Crystal  Symmetry  System  Functional  Remark  Result
crystalline Ru3Ti/amorphous ZrO2  -  -  ML-r2SCAN meta-GGA  a learned potential made the glass  unrelaxed W_sep 3.2 J/m²
LaAuGe (lanthanum gold germanide)  No. 198  (110) surface  ML-r2SCAN meta-GGA  -  electron work function 3.1 eV
RuGa7MgAg7Te4S12  No. 1  -  ML-HSE06 hybrid DFT  -  estimated bandgap energy 1.5 eV
YSc0.75Ga0.25O3/CaSn0.25Zr0.75O3 heterojunction on a (001) SrTiO3 substrate  -  -  an ML model of a dielectric-dependent hybrid with spin–orbit coupling  this method failed a lab check  valence band offset Ev(first layer) − Ev(second layer) 0.5 eV
MgBeO2  Cmc21  (010) surface, from the bulk band edges  ML-r2SCAN meta-GGA  -  VBM depth below vacuum 6.5 eV
Sr3In2N4  C2/c  -  ML-HSE06 with spin-orbit coupling where it matters, over all directions  -  electron band mass 0.21 m0
(001)-oriented V5Ge4S4 surface  No. 2  -  an ML model of the study of adsorption in HSE06+D4 (starting from r2SCAN's structures)  -  H adsorption energy (HSE06+D4) -0.2 eV
Ga3Li3Se2S4  No. 122  -  ML-r2SCAN meta-GGA  -  ε∞ (r2SCAN) 4.8
P4/nmm PbBrF(001) on Cmcm La3TaO7(110)  -  -  ML-r2SCAN+rVV10 with HSE06 band edges  -  valence band offset Ev(film) − Ev(substrate) -0.8 eV
SrO2 (strontium dioxide)  No. 5  -  ML-r2SCAN0  -  electronic dielectric constant 2.7
(111)-oriented intermetallic Pt2AgIn surface  No. 123  -  ML-r2SCAN meta-GGA  -  electron work function 4.8 eV
Au(001) on MgTiO3(0001) (ilmenite structure)  -  -  ML-r2SCAN+rVV10 with HSE06 band edges  -  n-type Schottky barrier 3.1 eV
Lu2GeO5  No. 36  V_{Ge}, in the growth that favours it most  ML-r2SCAN with HSE06 band edges  further charges may be stable  midgap formation energy 4.9 eV
YZn12 on AlGaAs2 (001)  -  -  ML-r2SCAN meta-GGA  -  interfacial energy σ 0.6 J/m²
Sr6Bi3Te6Rh7Au  No. 115  -  ML-r2SCAN+rVV10  -  heat of formation -0.9 eV atom⁻¹
Ba26.3Ta13.5O60.2 glass  -  -  ML-r2SCAN+rVV10  a learned potential made the glass  formation energy relative to the pure elements -3.2 eV atom⁻¹